1. AgCuIn2S4 [Fmm2, #42], copper-on-indium antisite defect, in the growth that favours it most: ML-r²SCAN with HSE06 band edges (remark: further charges may be stable) formation energy with the Fermi level at midgap 0.66 eV
2. In5RbS8 [C2/m, #12], indium-on-rubidium antisite defect, in the growth that favours it most: ML-r²SCAN+rVV10 with HSE06 band edges (remark: further charges may be stable) formation energy with the Fermi level at midgap 0.67 eV
3. Ca3HfZr2N6 [C2/m], Cr on Hf's site, in the growth that favours it most: ML-r²SCAN with HSE06 band edges (remark: further charges may be stable) formation energy with the Fermi level at midgap 1.46 eV
4. P4Si3 [P-43m, #215], substitutional aluminum impurity at the silicon site, in the growth that favours it most: ML-r²SCAN with HSE06 band edges (remark: further charges may be stable) formation energy with the Fermi level at midgap 0.81 eV
5. LuNbO4 (lutetium orthoniobate) [C2/c, #15], manganese interstitial: an ML model of the study of a defect (r²SCAN, against HSE06's band edges) (remark: further charges may be stable) defect formation energy E_f (EF at midgap, most favorable chemical potentials) 1.20 eV
6. In6WO12 [R-3], interstitial H: an ML model of the study of a defect (r²SCAN, against HSE06's band edges, with one trapped carrier's self-interaction removed) (remark: further charges may be stable) defect formation energy E_f (EF at midgap, most favorable chemical potentials) -0.38 eV
7. SrZnPF [P4/nmm], Na on Sr's site, in the growth that favours it most: ML-r²SCAN with HSE06 band edges (remark: further charges may be stable) formation energy with the Fermi level at midgap 0.20 eV
8. CaGa2P4Ra2 [C2/m, #12], substitutional germanium impurity at the gallium site, in the growth that favours it most: ML-r²SCAN+rVV10 with HSE06 band edges (remark: further charges may be stable) formation energy with the Fermi level at midgap 0.34 eV
9. YTeF [P4/nmm], interstitial Y, in the growth that favours it most: ML-r²SCAN with HSE06 band edges (remark: further charges may be stable) formation energy with the Fermi level at midgap 3.83 eV
10. GaIn7P8 [F-43m, #216], aluminum interstitial: an ML model of the study of a defect (r²SCAN+rVV10, against HSE06's band edges) (remark: further charges may be stable) defect formation energy E_f (EF at midgap, most favorable chemical potentials) 2.61 eV
11. BiSe3Y [P21/m, #11], substitutional promethium impurity at the bismuth site, in the growth that favours it most: ML-r²SCAN+rVV10 with HSE06 band edges (remark: further charges may be stable) formation energy with the Fermi level at midgap 0.17 eV
12. Cd4OSe3 [Pmn21, #31], substitutional fluorine impurity at the oxygen site: an ML model of the study of a defect (r²SCAN, against HSE06's band edges) (remark: further charges may be stable) defect formation energy E_f (EF at midgap, most favorable chemical potentials) -0.43 eV
13. Ca5GeP2 [P21/m, #11], phosphorus-on-calcium antisite defect, in the growth that favours it most: ML-r²SCAN with HSE06 band edges (remark: further charges may be stable) formation energy with the Fermi level at midgap 2.44 eV
14. Ag2CdSSe3Si [Cm, #8], substitutional magnesium impurity at the silicon site: an ML model of the study of a defect (r²SCAN+rVV10, against HSE06's band edges) (remark: further charges may be stable) defect formation energy E_f (EF at midgap, most favorable chemical potentials) 1.42 eV
15. Cu2MgSnTe4 [I-42m], F on Te's site, in the growth that favours it most: ML-r²SCAN+rVV10 with HSE06 band edges (remark: further charges may be stable) formation energy with the Fermi level at midgap 2.19 eV
16. AlInN2 [Pmc21, #26], lithium interstitial: an ML model of the study of a defect (r²SCAN, against HSE06's band edges) (remark: further charges may be stable) defect formation energy E_f (EF at midgap, most favorable chemical potentials) 0.51 eV
17. Ba6F25HfNd3 [P1, #1], rubidium interstitial, in the growth that favours it most: ML-r²SCAN with HSE06 band edges (remark: further charges may be stable) formation energy with the Fermi level at midgap -0.03 eV
18. Cs2WO4 (caesium tungstate) [Pnma, #62], hafnium interstitial: an ML model of the study of a defect (r²SCAN, against HSE06's band edges) (remark: further charges may be stable) defect formation energy E_f (EF at midgap, most favorable chemical potentials) 2.01 eV
19. Ga2SbAs [I-42d], C on As's site, in the growth that favours it most: ML-r²SCAN+rVV10 with HSE06 band edges (remark: further charges may be stable) formation energy with the Fermi level at midgap 1.46 eV
20. GaInK2S4 [C2/c, #15], substitutional tantalum impurity at the indium site: an ML model of the study of a defect (r²SCAN+rVV10, against HSE06's band edges, with one trapped carrier's self-interaction removed) (remark: further charges may be stable) defect formation energy E_f (EF at midgap, most favorable chemical potentials) 0.98 eV
21. B2K3O6Sc [Pnnm, #58], boron-on-scandium antisite defect, in the growth that favours it most: ML-r²SCAN with HSE06 band edges (remark: further charges may be stable) formation energy with the Fermi level at midgap 1.47 eV
22. Gd2Po8S2Te7 [Pc, #7], polonium self-interstitial, in the growth that favours it most: ML-r²SCAN+rVV10 with HSE06 band edges (remark: further charges may be stable) formation energy with the Fermi level at midgap 1.30 eV
23. Ag3La3O13Y2Zn [P21/c, #14], zinc-on-yttrium antisite defect, in the growth that favours it most: ML-r²SCAN with HSE06 band edges (remark: further charges may be stable) formation energy with the Fermi level at midgap 1.59 eV
24. chalcopyrite AlGaP2, substitutional vanadium impurity at the aluminum site, in the growth that favours it most: ML-r²SCAN with HSE06 band edges (remark: further charges may be stable) formation energy with the Fermi level at midgap 1.45 eV